Estimated by a model fitted to DFT

Crystal, Functional, Remark, W_sep [J m⁻²]
Fm-3m Al(100) on R-3m BaSiF6(11-20), ML-r2SCAN+rVV10, this method failed a lab check: work of separation, 0.23
neodymium(0001) (P63/mmc) deposited on lanthanum vanadate (001) (P21/c), ML-r2SCAN+rVV10, this method failed a lab check: work of separation, 1.67
PdCoO2(01-12) (R-3m) deposited on silicon carbide (110) (F-43m), ML-r2SCAN+rVV10, this method failed a lab check: work of separation, 2.66
ScRh3(111) (Pm-3m) deposited on yttrium disilicate (110) (C2/m), ML-r2SCAN+rVV10, this method failed a lab check: work of separation, 1.45
IrGe4(0001) (P3121) deposited on silver aluminum telluride (103) (I-42d), ML-r2SCAN+rVV10, this method failed a lab check: work of separation, 1.19
NbAu2(11-20) (P6/mmm) deposited on barium trisulfide (101) (P-421m), ML-r2SCAN+rVV10, this method failed a lab check: work of separation, 1.96
nickel ditelluride (0001) (P-3m1) deposited on zirconium diboride (10-11) (P6/mmm), ML-r2SCAN+rVV10, -, 1.48
zirconium silicon sulfide (001) (P4/nmm) deposited on GeAsSe(001) (Pnna), ML-r2SCAN+rVV10, this method failed a lab check: work of separation, 0.41
I4/mmm Pt2Si(100) on Pm-3n Mo3Ge(110), ML-r2SCAN+rVV10, -, 4.32
palladium(111) (Fm-3m) deposited on nickel monoaluminide (111) (Pm-3m), ML-r2SCAN+rVV10, -, 4.26
scandium diboride (10-11) (P6/mmm) deposited on sodium hydride (100) (Fm-3m), ML-r2SCAN+rVV10, this method failed a lab check: work of separation, 0.81
CuAu3(100) (Pm-3m) deposited on strontium stannate (010) (Pnma), ML-r2SCAN+rVV10, this method failed a lab check: work of separation, 1.55
Li2CeP2(10-11) (P-3m1) deposited on copper selenophosphate (010) (Pmn21), ML-r2SCAN+rVV10, -, 0.81
Fm-3m NbN(100) on Im-3m Fe(100), ML-r2SCAN+rVV10, -, 2.79
Cr3C(010) (Pnma) deposited on yttrium dihydride (110) (Fm-3m), ML-r2SCAN+rVV10, -, 2.69
Ce(111) on Ni2B(101) (CuAl2 structure), ML-r2SCAN+rVV10, "this method has passed no lab check, and failed one on pairs that react", 3.83
bismuth sulfide (100) (Pnma) deposited on copper gallium diselenide (110) (I-42d), ML-r2SCAN+rVV10, -, 0.39
cobalt(0001) (P63/mmc) deposited on tungsten diselenide (0001) (P63/mmc), ML-r2SCAN+rVV10, this method failed a lab check: work of separation, 0.88
P63/mmc Mg(10-11) on Pbcn W2C(111), ML-r2SCAN+rVV10, -, 3.04
Cmcm HfSi2(010) on Fd-3m LaMg2(110), ML-r2SCAN+rVV10, -, 2.48
hafnium digermanide (010) (Cmcm) deposited on tungsten diboride (0001) (P63/mmc), ML-r2SCAN+rVV10, -, 4.55
HfRu(110) (Pm-3m) deposited on LaGa2(10-12) (P6/mmm), ML-r2SCAN+rVV10, -, 2.57
R-3m Bi(0001) on P-3m1 Ni2In3(10-10), ML-r2SCAN+rVV10, -, 1.08
Ibam V6Si5(010) on I4/m Ti5Te4(110), ML-r2SCAN+rVV10, -, 1.58
Fd-3m MgCu2(100) on Fm-3m PbTe(100), ML-r2SCAN+rVV10, this method failed a lab check: work of separation, 1.18
boron nitride (100) (F-43m) deposited on barium hexafluoronickelate(IV) (10-10) (R-3m), ML-r2SCAN+rVV10, -, 2.85
Hf3Ge2(100) (P4/mbm) deposited on indium(I) bromide (010) (Cmcm), ML-r2SCAN+rVV10, this method failed a lab check: work of separation, 1.54
iridium(001) in contact with B-terminated aluminium diboride-structured scandium diboride (11−21), ML-r2SCAN+rVV10, "this method has passed no lab check, and failed one on pairs that react", 5.89
Cmc21 WP2(021) on Fm-3m CoSi2(111), ML-r2SCAN+rVV10, -, 1.86
P42/mnm V8N(100) on P63/mmc Ta2GaC(0001), ML-r2SCAN+rVV10, -, 5.72
R-3m PtTe(0001) on P-4m2 InGaAs2(100) [zincblende (110)], ML-r2SCAN+rVV10, this method failed a lab check: work of separation, 0.41
Pm-3m LuMg(111) on P63/mmc Ru(10-10), ML-r2SCAN+rVV10, -, 4.08